Task: estimate the ML-r²SCAN+rVV10 result for CdMgBaTe3 (#14).
Answer: estimated band gap 1.96 eV

Q: What does ML-HSE06 give for Ti2SrRb3F15 (#122)?
A: The estimated band gap is 4.44 eV.

Task: estimate the ML-r²SCAN+rVV10 with HSE06 band edges result for the Pd(100)/BaO2(110) contact (remark: this method failed a lab check).
Answer: electron barrier 1.76 eV

Task: estimate the ML-r²SCAN+rVV10 result for the (31-1) surface of Cs15Rb10H9Br10F6 (C2/m).
Answer: ionization energy 3.80 eV